Task: estimate the ML-r²SCAN+U result for Mn$_2$SnBa$_4$O$_{10}$ in Cmce (at 300 K).
Answer: percentage share of four-phonon interactions in the scattering of heat-conducting phonons 9.0